Estimates, from a fitted model

# ML-estimated Debye temperature Θ_D [kelvin]; ML-estimated melting point T_m [K]; ML-estimated thermal conductivity κ [W/(m K)]; ML-estimated energy of formation [eV per atom]; ML-estimated volume per atom [Å³]
Be3P2 = 750 1981 20 -0.49 12.79
YAl2Ru3 = 370 2086 24 -0.52 16.20
AlDyB14 = 950 2267 56 -0.26 8.37
TiTaNbMn = 300 1854 23 -0.09 16.21
cubic Nb3P (Pm-3n) = 390 2245 8 -0.68 16.19
Mg2Ni3Ge2 = 380 1245 19 -0.39 14.33
Mo2HoEu10 = 130 987 1.0 -0.02 38.7
GdNa3KBr7 = 160 828 0.67 -1.98 31.5
Co0.8Pb0.2 = 260 1247 18 0.16 13.34
LaTl12V4 = 160 982 4.2 0.06 23.5
Co4Hf3Sb4 = 350 1760 6.6 -0.60 18.10
CeBaS3 = 250 1753 1.4 -2.29 27.6
F2 = 160 78.0 2.3 -0.22 15.15
InZn3Sb3 = 230 853 2.6 -0.12 26.5
Li3CoSn6N6 = 330 1097 4.6 -0.19 15.30
tetragonal Ir2PtAs2 (I4/mmm) = 260 1570 16 -0.34 15.89